Estimates, from a fitted model

Each compound, then its ML-estimated enthalpy of formation from the elements [eV/atom]
SbF5 | -2.26
Eu3Cd3Cu6As8 | -0.54
Mg3In | -0.12
Ta3Ge | -0.24
Ag3SbSe3 | -0.18
La4P3 | -1.51
MgBr [P4_2/ncm] | -1.37
Rb2PdCl4 | -1.65
MnNiO2 | -1.66
F6K2Zn | -2.33
Au3Ni5 | 0.01
YbHO | -2.17
Na17Sn4 | -0.24
Rb2Cr2Te7 | -0.52
GeTeS | -0.26
NbAl0.54Cu1.46 | -0.22
TmAlO3 | -3.77
Pr3YCo6B2Ir2 | -0.45
RbErCl4 | -2.52
LiGe4N3O4 | -1.27
VCl5 | -1.08
Ca2YI7 | -1.76
Pb0.9Fe0.1O1.968 | -1.01
NH4Y(SO4)2 | -1.64
Ba3Ce3Pt2O13 | -2.77
Ce0.7La0.3O1.95 | -3.80
EuSiH6 | -0.28
Se3RuO5 [P3_1] | -0.76
Zr2TiO6 | -3.59
Ag2As2O4 | -0.96
Mn5Sn3 | -0.11
HfBNi2 | -0.60